Output of a DFT surrogate (not first-principles results):

## LaCoIr (C2/m)
ML-r2SCAN results
bulk modulus B0: 119 GPa